Approximate values: calculated results with some random noise added.

For a system consisting of the chlorine interstitial defect at the interface formed by Si0.75Ge0.25 on the (001) face of silicon (1.69×10¹⁴ cm⁻²) (remark: the alloy is an ordered stand-in), the approximate HSE06 segregation energy from bulk Si0.75Ge0.25 is about 0.0 eV.
Approximate r2SCAN predicts the E_seg (from bulk Ge) for the Ge/Si(110) heterojunction with C on an interfacial Ge or Si site (1.59×10¹⁴ cm⁻²) to be -0.3 eV.
Q: What is the approximate r2SCAN segregation energy from bulk Al0.25Ga0.75N for Bi_N at the Al0.25Ga0.75N/GaN(0001) interface (2.85×10¹⁴ cm⁻²)? A: -0.42 eV.
Applied to O as an interstitial at the interface of Si0.75Ge0.25 on Si(001) (1.69×10¹⁴ per cm²) (remark: the alloy is an ordered stand-in; a nearly equal site gives another shift), approximate r2SCAN gives the E_seg (from bulk Si) as -0.06 eV.
Entry for the lithium interstitial defect at the interface formed by Si0.5Ge0.5 on the (110) face of silicon (0.6×10¹⁴ cm⁻²) (remark: the alloy is an ordered stand-in): approximate r2SCAN E_seg (from bulk Si) = about -0.1 eV.
For N_Ge or N_Si at the Ge/Si0.25Ge0.75(001) heterointerface (1.59×10¹⁴ cm⁻²) (remark: another sort of site lies lower; the alloy is an ordered stand-in), the approximate HSE06 segregation energy from bulk Si0.25Ge0.75 is about 0.00 eV.
With the approximate r2SCAN functional, the E_seg (from bulk Ge) for the Ge/Si(110) heterojunction with Al on an interfacial Ge or Si site (1.59×10¹⁴ cm⁻²) works out to 0.1 eV.
Density functional theory with approximate HSE06 puts the segregation energy from bulk Al0.5Ga0.5As for Bi in place of As at the interface of Al0.5Ga0.5As on GaAs(001) (1.56×10¹⁴ per cm²) at about -0.14 eV.
Going by approximate r2SCAN, the segregation energy from bulk InP for scandium substituted for gallium or indium at the interface between In0.5Ga0.5As and the InP(001) substrate (1.43×10¹⁴ cm⁻²) should be 0.04 eV.
Within the approximate r2SCAN approximation, the segregation energy from bulk InP for germanium substituted for gallium or indium at the interface between In0.5Ga0.5As and the InP(001) substrate (1.43×10¹⁴ cm⁻²) takes the value about -0.17 eV.
Entry for Sb incorporated on Ge or Si sites at the boundary between the Si0.75Ge0.25 layer and the underlying Si(001) (1.69×10¹⁴ cm⁻²) (remark: the alloy is an ordered stand-in): approximate r2SCAN segregation energy from bulk Si0.75Ge0.25 = about 0.02 eV.
Result for S_P at the In0.5Al0.5P/In0.5Ga0.5P(001) interface (1.55×10¹⁴ cm⁻²), approximate HSE06 level, segregation energy from bulk In0.5Ga0.5P: about 0.00 eV.
For C_As at the In0.25Ga0.75As/GaAs(001) interface (0.78×10¹⁴ cm⁻²), the segregation energy from bulk GaAs at the approximate r2SCAN level of theory is about -0.1 eV.
